1. Ag3Tl on amorphous HfO2: ML-DFT-r2SCAN (remark: a learned potential made the glass; this method failed a lab check) Φm,eff 3.99 eV
2. HgS (No. 216): ML-DFT-HSE06 electronic contribution to the dielectric constant 8.8